# Surrogate-model predictions (not first-principles results)

| formula | method | interface energy [J/m²] |
|---|---|---|
| Sm/InGaAs2(001) metal-semiconductor junction | ML-r²SCAN | -3.65 |
| Zr5Pb3/InAlAs2(110) metal-semiconductor junction | ML-r²SCAN | -0.22 |
| PdSb on InAs(001) | ML-r²SCAN | 0.68 |
| Mo3S4 on InAlP2(001) | ML-r²SCAN | 0.61 |
| TaAl3/CdS(000-1) metal-semiconductor junction | ML-r²SCAN | 0.49 |
| VB2/β-Ga2O3(010) metal-semiconductor junction | ML-r²SCAN | 2.16 |
| Os/Ga2AsP(001) metal-semiconductor junction | ML-r²SCAN | 1.93 |
| Mg2Cu/Cd2SeTe(001) metal-semiconductor junction | ML-r²SCAN | -0.41 |
| ScGa/H-terminated diamond(111) metal-semiconductor junction | ML-r²SCAN | 0.29 |
| NbSi2 on CdSe(000-1) | ML-r²SCAN | 1.40 |
| Hf2Ga on Ga2AsSb(001) | ML-r²SCAN | 0.28 |
| AuZn on BeTe(001) | ML-r²SCAN | 0.61 |
| CoGa on CdS(10-10) | ML-r²SCAN | 0.79 |
| Hf5Si3/β-Ga2O3(100) metal-semiconductor junction | ML-r²SCAN | -2.23 |
| Sb/InAlP2(001) metal-semiconductor junction | ML-r²SCAN | 0.57 |
| Ni2In3/ZnSe(110) metal-semiconductor junction | ML-r²SCAN | 0.85 |
| Sc5Si3 on 6H-SiC(000-1) | ML-r²SCAN | 1.56 |
| ZrGe2/In2AsP(110) metal-semiconductor junction | ML-r²SCAN | 0.36 |
| LaPd5/AlSb(001) metal-semiconductor junction | ML-r²SCAN | -0.69 |
| MgRh on InGaAs2(001) | ML-r²SCAN | 0.15 |
| YIr/AlN(0001) metal-semiconductor junction | ML-r²SCAN | 1.56 |
| RhGe/GaSb(100) metal-semiconductor junction | ML-r²SCAN | 0.67 |
| FeB4 on ZnO(0001) | ML-r²SCAN | 0.83 |
| Ta/CdZnTe2(001) metal-semiconductor junction | ML-r²SCAN | 0.77 |
| Tb on β-Ga2O3(100) | ML-r²SCAN | -6.83 |
| NbO/diamond(100) metal-semiconductor junction | ML-r²SCAN | 2.84 |
| Y5Si3 on GaN(000-1) | ML-r²SCAN | 0.26 |
| ZrRh3/InP(110) metal-semiconductor junction | ML-r²SCAN | -0.16 |
| Pt3Ga/AlP(110) metal-semiconductor junction | ML-r²SCAN | 0.05 |
| Lu on Si(001), with segregated B | ML-r²SCAN | -1.43 |
| Ti3Pt/AlGaAs2(001) metal-semiconductor junction | ML-r²SCAN | 0.26 |
| CoSn2 on ZnO(10-10) | ML-r²SCAN | 0.77 |